Surrogate-model predictions

Crystal, Symmetry, System, Theory, Remark, Result
A-type La₂O₃, -, vacancy–selenium defect pair (V_{La}–Se_{O}), estimated hybrid DFT (HSE06), shallow levels aren't counted, trap level Et − Ev (+3/+1) 1.6 eV
diamond-cubic Ge, Fd3̄m, nitrogen–silver defect pair (N_{Ge}–Ag_{Ge}), ML-estimated hybrid DFT (HSE06), shallow levels aren't counted, acceptor ionization energy (0/-1) 0.31 eV
rutile (TiO₂), -, indium–gallium defect pair (In_{Ti}–Ga_{Ti}), ML-hybrid DFT (HSE06), -, association energy for (Ga_{Ti}-In_{Ti})• from Ga_{Ti}× + In_{Ti}• (positive if bound) 0.5 eV
alpha-quartz SiO₂, -, potassium–boron defect pair (K_{Si}–B_{Si}), estimated hybrid DFT (HSE06), shallow levels aren't counted, trap level Et − Ev (-2/-3) 4.22 eV
HfSiO4, I41/amd, Lu on Si's site next to a vacancy of Si, ML-predicted hybrid DFT (HSE06), shallow levels aren't counted, trap level Et − Ev (+1/0) 1 eV
α-Al₂O₃, R3̄c, lithium–lithium defect pair (Liᵢ–Li_{Al}), estimated hybrid DFT (HSE06), shallow levels aren't counted, acceptor ionization energy (0/-1) 1.04 eV
w-AlN, -, nitrogen–iron defect pair (Nᵢ–Fe_{Al}), ML-predicted hybrid DFT (HSE06), shallow levels aren't counted, trap level Et − Ev (+1/0) 1.72 eV
polar orthorhombic HfO₂, Pca2₁, nitrogen–silicon defect pair (Nᵢ–Si_{O}), ML-hybrid DFT (HSE06), -, association energy for (Si_{O}-Nᵢ)′′′ from Si_{O}′′ + Nᵢ′ (positive if bound) 0.18 eV
monoclinic ZrO₂, P2₁/c, tungsten–magnesium defect pair (W_{Zr}–Mg_{Zr}), ML-estimated hybrid DFT (HSE06), -, association energy for Fermi level at the conduction band minimum (positive if bound) -0.25 eV
fcc Cu, -, V_{Cu}-mediated F_{Cu} diffusion, ML-predicted DFT (r2SCAN), -, migration barrier 0.67 eV
α-quartz GeO₂, P3₁21, oxygen–niobium defect pair (O_{Ge}–Nb_{Ge}), surrogate hybrid DFT (HSE06), shallow levels aren't counted, trap depth Ec − Et (-1/-2) 0.06 eV
bcc Nb, -, V_{Nb}-mediated Sn_{Nb} diffusion, surrogate DFT (r2SCAN), -, migration barrier 1.11 eV
ordered crystalline InGaZnO₄, -, "interstitial titanium diffusion, q=+3", ML-predicted DFT (r2SCAN), -, migration barrier 1.35 eV
YF3, Pnma, "As migration by the interstitial mechanism, orthorhombic, charge -1", ML-predicted DFT (r2SCAN), -, migration barrier 0.58 eV
CuAu-I ordered InGaAs2, P-4m2, "As on In's site next to interstitial Cr, an ordered alloy", ML-hybrid DFT (HSE06), -, association energy for neutral pair from neutral constituents (positive if bound) 0.89 eV
4H-SiC, -, lutetium–bismuth defect pair (Lu_{C}–Bi_{C}), estimated hybrid DFT (HSE06), shallow levels aren't counted, trap depth Ec − Et (+3/+2) 2.73 eV
wurtzite GaN, P6₃mc, silicon–indium defect pair (Si_{N}–In_{Ga}), ML-predicted hybrid DFT (HSE06), -, association energy for neutral pair from neutral constituents (positive if bound) 0.07 eV
zinc blende ZnTe, -, "interstitial tin diffusion, q=+1", ML-DFT (r2SCAN), -, migration barrier 0.88 eV
tungstenite (WS₂), P6₃/mmc, iodine–cadmium defect pair (I_{S}–Cd_{W}), ML-hybrid DFT (HSE06), -, association energy for neutral pair from neutral constituents (positive if bound) 2.07 eV
HfZrO4, Pc, "interstitial C next to interstitial Li, an ordered alloy", ML-predicted hybrid DFT (HSE06), -, association energy for Fermi level at the host's own trapped hole's level (positive if bound) -0.27 eV
diamond cubic Si, -, oxygen–palladium defect pair (Oᵢ–Pd_{Si}), ML-predicted hybrid DFT (HSE06), shallow levels aren't counted, trap level Et − Ev (+1/0) 0.14 eV
BN, F-43m, As on N's site next to Cl on N's site, surrogate hybrid DFT (HSE06), -, association energy for Fermi level in the middle of the gap (positive if bound) -0.07 eV
β-Si3N4, P63/m, Si on N's site next to interstitial Fe, ML-estimated hybrid DFT (HSE06), -, association energy for (Si_{N}-Feᵢ)′ from Si_{N}′ + Feᵢ× (positive if bound) 0.88 eV
tetragonal SrTiO₃, -, zinc–tellurium defect pair (Zn_{Sr}–Te_{O}), ML-estimated hybrid DFT (HSE06), -, association energy for (Te_{O}-Zn_{Sr})•••• from Te_{O}•••• + Zn_{Sr}× (positive if bound) 1.27 eV
zinc blende ZnSe, F4̄3m, yttrium–carbon defect pair (Y_{Zn}–C_{Se}), ML-predicted hybrid DFT (HSE06), -, association energy for Fermi level at the valence band maximum (positive if bound) 0.33 eV
2H-MoS₂, P6₃/mmc, beryllium–sodium defect pair (Beᵢ–Na_{Mo}), ML-predicted hybrid DFT (HSE06), -, association energy for (Na_{Mo}-Beᵢ)× from Na_{Mo}′′ + Beᵢ•• (positive if bound) 2.43 eV
bixbyite In₂O₃, Ia3̄, rhenium–calcium defect pair (Re_{In}–Ca_{In}), estimated hybrid DFT (HSE06), shallow levels aren't counted, trap depth Ec − Et (+2/+1) 0.34 eV
beta-Ga₂O₃, -, vacancy–cadmium defect pair (V_{Ga}–Cd_{Ga}), surrogate hybrid DFT (HSE06), -, association energy for (Cd_{Ga}-V_{Ga})• from Cd_{Ga}× + V_{Ga}• (positive if bound) 0.96 eV